| crystal | symmetry | theory | elastic constant (C44) [GPa] |
|---|---|---|---|
| Sr4CuTcGe3B3 | Fmm2 | ML-r2SCAN | 30.7 |
| Mg3Mn4Ga | Pmmm | ML-r2SCAN | 59.6 |
| Sc3NiPd2Ga3 | P-62m | ML-r2SCAN | 58.4 |
| InSnPS4 | Pna21 | ML-r2SCAN+rVV10 | 15.4 |
| LaMg11Pd | C2/m | ML-r2SCAN | 35.1 |
| Sr7Mg7CdBi9 | I4/mmm | ML-r2SCAN+rVV10 | 19.3 |
| TaIn9Mn2 | P4/mmm | ML-r2SCAN | 24.8 |
| Pd5GaAc | P-1 | ML-r2SCAN | 38.4 |
| CuS2O6 | R3m | ML-r2SCAN+U+rVV10 | 11.1 |
| ScZrCoRh | F-43m | ML-r2SCAN | 64.7 |
| MgZrRu2 | P4/mmm | ML-r2SCAN | 67.6 |
| La6Zn6CN3 | Fmm2 | ML-r2SCAN | 29.2 |
| Ca3PS | P21/m | ML-r2SCAN+rVV10 | 28.3 |
| YRuSn3 | I4mm | ML-r2SCAN | 19.5 |
| AuTl2 | I4/mcm | ML-r2SCAN | 9.3 |
| Cs2Rh2Cu4P5 | I4/mmm | ML-r2SCAN | 26.9 |
| Mg2TaO4 | P1 | ML-r2SCAN | 76.9 |
| La2Zn4Al3Ge | P-4m2 | ML-r2SCAN | 44.2 |
| C7H7CoNO6 | C2/c | ML-r2SCAN+rVV10 | 18.1 |
| C11H12FIP4O3 | P1 | ML-r2SCAN+rVV10 | 5.1 |
| NbRhNi4 | Cmmm | ML-r2SCAN | 128.4 |
| V20Si6Ni8P4Pt3 | Amm2 | ML-r2SCAN | 111.2 |
| CdMn2Te4 | Fd-3m | ML-r2SCAN+rVV10 | 17.9 |
| Mn3Be2Ni6Ir3 | Pmmm | ML-r2SCAN | 140.3 |
| La8GaN2 | C2/m | ML-r2SCAN+rVV10 | 19.4 |
| HfTi2Si | Cmcm | ML-r2SCAN | 90.3 |
| BaH2 | P63/mmc | ML-r2SCAN | 21.4 |
| C6H6HgN8O4 | Cc | ML-r2SCAN+rVV10 | 7.5 |
| La5In2Sb6 | Pbam | ML-r2SCAN+rVV10 | 32.9 |
| Sr8Sb4SeS | Cmce | ML-r2SCAN+rVV10 | 16.0 |
| Ga4IrIn | F-43m | ML-r2SCAN | 29.0 |
| Zr2NiGe | P21/m | ML-r2SCAN | 93.2 |